Surrogate-model predictions

## Be(0001) on Si-ended Mo5Si3(110) (W5Si3 structure)
estimated r²SCAN+rVV10 results
remark: this method has passed no lab check, and failed one on pairs that react
separation work: 2.3 J m⁻²

## Pm-3m YMg(111) on R-3m Y2C(0001)
estimated r²SCAN+rVV10 results
ideal work of separation (W_sep): 1.6 J m⁻²

## film of lithium hydride (100) on sodium oxide (111)
estimated r²SCAN+rVV10 results
ideal work of separation (W_sep): 0.4 J m⁻²

## Na(110) on TiAl-ended Ti3AlN(001) (antiperovskite structure)
estimated r²SCAN+rVV10 results
remark: this method has passed no lab check, and failed one on pairs that react
separation work: 1 J m⁻²

## film of TiTc (100) on aluminum (111)
estimated r²SCAN+rVV10 results
ideal work of separation (W_sep): 5.1 J m⁻²

## film of LaMg (110) on scandium fluoride (110)
estimated r²SCAN+rVV10 results
remark: this method failed a lab check: work of separation
ideal work of separation (W_sep): 1.2 J m⁻²

## Fd-3m Si(110) on R3m InSe(0001)
estimated r²SCAN+rVV10 results
ideal work of separation (W_sep): 0.6 J m⁻²

## film of LaRh2 (111) on NbBO4 (100)
estimated r²SCAN+rVV10 results
remark: this method failed a lab check: work of separation
ideal work of separation (W_sep): 1.8 J m⁻²

## film of barium tungstate (101) on germanium monosulfide (001)
estimated r²SCAN+rVV10 results
ideal work of separation (W_sep): 0.3 J m⁻²

## palladium (111) in contact with tungsten monoboride (110)
estimated r²SCAN+rVV10 results
remark: this method has passed no lab check, and failed one on pairs that react
separation work: 4 J m⁻²

## Zn(0001) on Mo2C(110) (ζ-Fe2N structure)
estimated r²SCAN+rVV10 results
remark: this method has passed no lab check, and failed one on pairs that react
separation work: 3.1 J m⁻²

## P4/mmm MnPt(110) on P63/mmc YSF(0001)
estimated r²SCAN+rVV10 results
remark: this method failed a lab check: work of separation
ideal work of separation (W_sep): 1 J m⁻²

## film of Rb2HgO2 (101) on lanthanum oxytelluride (102)
estimated r²SCAN+rVV10 results
ideal work of separation (W_sep): 0.8 J m⁻²

## film of strontium metaantimonate (10-11) on tellurium trioxide (01-12)
estimated r²SCAN+rVV10 results
ideal work of separation (W_sep): 1.7 J m⁻²

## film of tungsten carbide (10-10) on tantalum diboride (10-11)
estimated r²SCAN+rVV10 results
ideal work of separation (W_sep): 3.6 J m⁻²

## C2/m Sb2AsS2(20-1) on Pnma La2TiO5(100)
estimated r²SCAN+rVV10 results
ideal work of separation (W_sep): 0.8 J m⁻²